# Values estimated by a neural network (not calculations)

a Nb4Au2TlCN(0001) slab [R3m, rhombohedral] was studied in ML-RPBE, where its adsorption energy of OH by RPBE equals 1.0 eV.